Estimates, from a fitted model

# ML-estimated hardness [GPa]; ML-estimated bulk modulus B [GPa]
Os2.15Ir5B0.2C1.8, 10.9 370
CeSb0.9As0.1, 3.13 71
Ti0.79W0.21C, 33.5 270
Tb2Ru2O7, 14.5 200
CdSbTe, 1.60 33
Ti0.94V0.06C, 31.1 250
Y2Sb3B2, 5.1 80
CsO6, 1.10 11
Gd3Pd6Bi5, 2.50 90
MgCu3Ti4O12, 9.8 200
Ag2SiS3, 1.78 54
YCuIrS3, 3.40 90
Nb0.4Co2.6, 4.92 200
NbTa3Ga4O16, 11.4 210
FSn, 1.60 30
Rb2Te2.97S0.03, 0.84 15